Q: What does ML-DFT (r2SCAN) give for the (100) surface of calcium zirconium oxide (CaZrO3) in Pnma (from the bulk band edges)?
A: The IP is 6.7 eV.

Task: estimate the ML model of a learned potential result for amorphous As52Se11S37 (at.%).
Answer: mass per unit volume 3.5 g/cm^3

Task: estimate the ML-r2SCAN with HSE06 band edges result for the Ga2AsSb(110)–LaH2 interface (remark: this method failed a lab check).
Answer: n-type barrier height 0.0 eV

Task: estimate the ML-HSE06 + spin-orbit coupling result for Al0.625Ga0.375As/In0.4375Al0.4375Ga0.125As0.8125Sb0.1875 on InP(001) (remark: this method failed a lab check).
Answer: conduction band offset (In0.4375Al0.4375Ga0.125As0.8125Sb0.1875 relative to Al0.625Ga0.375As) -0.3 eV

Task: estimate the ML model of a dielectric-dependent hybrid + spin-orbit coupling result for the junction between LaAlO3 and SrZrO3, (001) orientation, at the in-plane lattice constant of AgSbO3 (remark: this method failed a lab check).
Answer: valence band offset (LaAlO3 relative to SrZrO3) 0.5 eV

Q: What does ML-hybrid DFT (HSE06) give for a La atom occupying a Sr lattice site in strontium gallate (SrGa2O4) in P2_1/c (remark: further charges may be stable)?
A: The (+1/0) charge transition level above the VBM is 4.8 eV.

Task: estimate the ML-DFT (r2SCAN) result for Zr6In4C3H2 in P3m1.
Answer: elastic shear modulus 70 GPa

Task: estimate the ML-r2SCAN+rVV10 result for a pair of Sn_Hf and Hf_Sn antisite defects in HfSnS3 in Pnma (charge: 0).
Answer: swap energy ΔE_swap for two nearby atoms 2.3 eV

Task: estimate the ML-DFT (r2SCAN) result for the Sr5Sc6Si3O20 (0001) surface in P-31c.
Answer: E_surf 1.2 J/m2

Q: What does ML-DFT (r2SCAN) give for amorphous Al0.46Hf0.41Zn0.13O0.66N0.66 (remark: a learned potential made the glass)?
A: The static relative permittivity is 16.

Task: estimate the ML-r2SCAN+U result for NaMo2O5 in P-6m2.
Answer: estimated electronic band gap 0.0 eV

Task: estimate the ML-r2SCAN+U result for ZnPdAs2O7 in P-1.
Answer: elastic shear modulus 34 GPa

Q: What does ML-hybrid DFT (HSE06) give for amorphous Al9S91 (at.%) (remark: a learned potential made the glass)?
A: The estimated band gap Eg excluding band-tail states is 3.0 eV.

Q: What does ML-DFT (r2SCAN) give for the N-terminated diamond(100)–TaPt2 interface?
A: The specific interface energy γi is 3.6 J/m2.

Q: What does ML-DFT (r2SCAN) give for V2WCo in Fm-3m?
A: The resistivity ρ at 300 K is 25 uOhm cm.

Task: estimate the ML-r2SCAN+rVV10 result for cubic RuAl(110)/cubic AlSb(111)B (remark: this method failed a lab check).
Answer: work of separation 2.6 J/m2